# Neural-network predictions for real and hypothetical materials

We ran ML-r2SCAN+rVV10 with HSE06 band edges on a CaO(100) [Fm-3m]/WO<sub>3</sub>(001) [P4/nmm] stack and found that its VBM of the film relative to the substrate is 1.5 eV.
When NiBiO<sub>2</sub>F(001) surface [P2<sub>1</sub>/m] (from the bulk band edges) is calculated with ML-DFT-r2SCAN, the ionization potential is 5.4 eV.
We ran ML-r2SCAN+rVV10 on a neutral Sn vacancy (V<sub>Sn</sub>) in W<sub>23</sub>Sn<sub>3</sub>Bi<sub>3</sub> [P4mm] (Sn-rich chemical potentials) and found that its formation energy E<sub>f</sub> is 1.4 eV.
We ran ML-r2SCAN+rVV10 with HSE06 band edges on CoSi<sub>2</sub>(111)/single-layer Bi<sub>2</sub>Se<sub>3</sub> (remark: this method failed a lab check) and found that its φ<sub>Bn</sub> is -0.6 eV.